Estimated by a model fitted to DFT

Formula; Symmetry; System; Method; Remark; Result
monoclinic HfO2; P21/c, #14; K_Hf-V_Hf associate; ML-HSE06; shallow levels aren't counted; trap depth Ec − Et (−/3−) 3.65 eV
3C-SiC; F-43m, #216; In_C-Be_i associate; surrogate HSE06; shallow levels aren't counted; trap depth Ec − Et (2+/+) 1.85 eV